These calculated values have been blurred a little, so none is exact

The Mg_C-V_C pair in C (Fd-3m) was studied in approximate HSE06 (remark: Mg_C–v_C(-3) may not be converged; Mg_C–v_C(-4) may not be converged), where its thermodynamic -3/-4 level above the valence band equals 5.28 eV.
Within approximate HSE06, Sc on Hf's site next to W on Hf's site in monoclinic HfO2 is found to have a E(-1/-2) − E_VBM of 4.72 eV.
C occupying one O site directly beside Cl at a site normally held by O in α-Al2O3 (R-3c) was studied in approximate HSE06 (remark: C_O–Cl_O(+4) may not be converged; the host may rearrange around C_O–Cl_O(+3); the host may rearrange around C_O–Cl_O(+4)), where its transition level above valence band (+4/+3) equals 1.85 eV.
Within approximate HSE06, Ca in place of one Ga atom next to Sn in place of one Ga atom in β-Ga2O3 (C2/m) is found to have a transition level above valence band (+1/0) of 0.67 eV.
A nearest-neighbor pair of substitutional Y on the Zr sublattice and W in place of one Hf atom in HfZrO4 (Pc) (an ordered alloy) was studied in approximate HSE06, where its +1/0 charge-state transition energy above the VBM equals 3.41 eV.
Within approximate HSE06, the nearest-neighbour configuration of Ta substituting for Zr and N at a site normally held by O in monoclinic ZrO2 is found to have a E(+3/0) − E_VBM of 1.32 eV.
Within approximate HSE06, the O vacancy adjacent to the H interstitial in wurtzite ZnO (remark: the atom fills the vacancy) is found to have a (+3/+1) level measured from the valence band maximum of 0.98 eV.
Within approximate HSE06, a carbon atom occupying a nitrogen site beside aluminum substituting for silicon in Si2N2O (Cmc21) is found to have a transition level above valence band (-1/-2) of 4.09 eV.
Within approximate HSE06, the Si vacancy and an interstitial F atom side by side in 4H-SiC (P63mc) (remark: v_Si–F_i(+1) can rearrange into a lower defect; v_Si–F_i can rearrange into a lower defect) is found to have a +1/0 thermodynamic level (from VBM) of 0.04 eV.
Within approximate HSE06, Sn on In's site next to a vacancy of Zn in InGaZnO4 (P2/m) (an ordered alloy) (remark: the host may rearrange around Sn_In–v_Zn(+1); Sn_In–v_Zn can rearrange into a lower defect) is found to have a (+1/-1) level measured from the valence band maximum of 1.35 eV.